Surrogate-model predictions

ML-predicted HSE06 predicts that Li on Al's site next to a vacancy of O in alpha-Al2O3 [R-3c] has a pair binding energy for (Li_Al-V_O)^{2-} formed from Li_Al^{2-} + V_O^{0} (positive if bound) of 0.24 eV.
ML-predicted HSE06 gives interstitial Cl next to interstitial Na in diamond-cubic Ge [Fd-3m] a pair binding energy for neutral defects (positive if bound) of 0.43 eV.
estimated HSE06 predicts that Te_C-O_C in 4H-silicon carbide has a pair binding energy for neutral defects (positive if bound) of 1.34 eV.
ML-estimated HSE06 predicts that migration of the Br interstitial in β-silicon nitride (+3 charge state) has a migration barrier of 0.55 eV.
ML-HSE06 gives migration of the Si interstitial in monoclinic hafnium oxide (-2 charge state) a migration barrier of 1.98 eV.
ML-predicted HSE06 predicts that Sn_Al-Br_N in wurtzite aluminum nitride [P6_3mc] (remark: shallow levels aren't counted) has an E(1+/0) - E_VBM of 4.73 eV.
surrogate HSE06 predicts that Re on Ga's site next to interstitial Li in wurtzite GaN [P63mc] (remark: shallow levels aren't counted) has an E(3+/2+) - E_VBM of 1.09 eV.
surrogate HSE06 predicts that Li_Si-C_Si in diamond cubic silicon (remark: shallow levels aren't counted) has an acceptor ionization energy (0/1-) of 0.36 eV.
surrogate HSE06 predicts that F_i-Co_i in m-zirconia has a pair binding energy for (Co_i-F_i)^{2+} formed from Co_i^{2+} + F_i^{0} (positive if bound) of 0.75 eV.
ML-estimated HSE06 gives C_O-Ba_Sn in rutile tin dioxide [P4_2/mnm] a pair binding energy for (Ba_Sn-C_O)^{2+} formed from Ba_Sn^{2-} + C_O^{4+} (positive if bound) of 4.63 eV.
ML-estimated HSE06 gives Cr_i-Ta_Hf in HfZrO4 (HZO) [Pc] (an ordered alloy) (remark: shallow levels aren't counted) an E(4+/3+) - E_VBM of 1.88 eV.
ML-predicted HSE06 predicts that P_Zn-Cl_S in zinc blende ZnS [F-43m] (remark: shallow levels aren't counted) has an E(2+/0) - E_VBM of 1.64 eV.
surrogate HSE06 predicts that P on Si's site next to interstitial N in zinc-blende SiGe [F-43m] (an ordered alloy) (remark: shallow levels aren't counted) has an E(1+/0) - E_VBM of 0.09 eV.
surrogate HSE06 predicts that K_i-Cu_i in α-quartz silica [P3_221] (remark: shallow levels aren't counted) has an E(2+/0) - E_VBM of 4.43 eV.
surrogate HSE06 predicts that F_i-Zr_Al in rhombohedral lanthanum aluminate [R-3c] (remark: shallow levels aren't counted) has an E(2+/1+) - E_VBM of 0.25 eV.
surrogate HSE06 gives Br on O's site next to Sc on Ga's site in β-Ga2O3 [C2/m] a pair binding energy for (Br_O-Sc_Ga)^{1+} formed from Br_O^{1+} + Sc_Ga^{0} (positive if bound) of -0.11 eV.